These calculated values have been blurred a little, so none is exact.

The approximate DFT (r2SCAN) functional places the segregation energy from bulk In$_{0.25}$Ga$_{0.75}$As for B in place of Ga or In at the interface of In0.25Ga0.75As on GaAs(001) (1.56×10¹⁴ per cm²) at about 0.03 eV.
Here the segregation energy from bulk Al$_{0.25}$Ga$_{0.75}$N for Al$_{0.25}$Ga$_{0.75}$N on GaN(0001) with F incorporated interstitially at the interface (incorporated dose: 2.85x10^14 at/cm2) is given by approximate DFT (r2SCAN) as -0.1 eV.
The entry for Be in place of Ge or Si at the interface of Ge on Si(110) (1.59×10¹⁴ per cm²) records the approximate DFT (r2SCAN) interfacial segregation energy (Si bulk reference) as about -1.17 eV.
Based on approximate hybrid DFT (HSE06), the interfacial segregation energy (Ge bulk reference) for Cl as an interstitial at the interface of Ge on Si(111) (1.95×10¹⁴ per cm²) (remark: another sort of site lies lower) is estimated at 0.0 eV.
Based on approximate hybrid DFT (HSE06), the segregation energy from bulk GaN for S in place of N at the interface of Al0.25Ga0.75N on GaN(0001) (2.85×10¹⁴ per cm²) is estimated at -0.05 eV.
Property: segregation energy from bulk In$_{0.5}$Al$_{0.5}$As; system: Zn in place of Al, Ga or In at the interface of In0.5Al0.5As on In0.5Ga0.5As(001) (1.44×10¹⁴ per cm²); approximate DFT (r2SCAN) value: -0.11 eV.
With approximate DFT (r2SCAN), the segregation energy from bulk In$_{0.5}$Ga$_{0.5}$As for Cu as an interstitial at the interface of In0.5Ga0.5As on InP(001) (1.43×10¹⁴ per cm²) is about -0.03 eV.
Applied to Zn replacing Ge or Si at the interface between Si$_{0.75}$Ge$_{0.25}$ and the Si(001) substrate (incorporated dose: 0.84x10^14 at/cm2) (remark: the alloy is an ordered stand-in), approximate DFT (r2SCAN) gives the interfacial segregation energy (Si bulk reference) as -0.33 eV.
The approximate DFT (r2SCAN) number for the segregation energy from bulk In$_{0.25}$Ga$_{0.75}$As of sulfur substituted for arsenic at the interface of In$_{0.25}$Ga$_{0.75}$As grown on GaAs(001) (incorporated dose: 0.78x10^14 at/cm2) is 0.0 eV.
For Tl replacing Ge or Si at the interface between Si$_{0.75}$Ge$_{0.25}$ and the Si(110) substrate (incorporated dose: 0.6x10^14 at/cm2) (remark: the alloy is an ordered stand-in), approximate DFT (r2SCAN) gives the interfacial segregation energy (Si bulk reference) as about 0.0 eV.
For the segregation energy from bulk Si$_{0.25}$Ge$_{0.75}$ of Ge on (001)-oriented Si$_{0.25}$Ge$_{0.75}$ with As occupying Ge or Si lattice sites at the interface (incorporated dose: 1.59x10^14 at/cm2) (remark: the alloy is an ordered stand-in), approximate DFT (r2SCAN) yields about -0.03 eV.
Evaluating the interfacial segregation energy (Ge bulk reference) for the GaAs/Ge(001) heterojunction with Pb replacing an interfacial Ge atom (incorporated dose: 0.78x10^14 at/cm2) with approximate DFT (r2SCAN) gives -0.23 eV.
Going by approximate DFT (r2SCAN), the interfacial segregation energy (Si bulk reference) for C in place of Ge or Si at the interface of Si0.75Ge0.25 on Si(001) (1.69×10¹⁴ per cm²) (remark: the alloy is an ordered stand-in) should be about -0.02 eV.
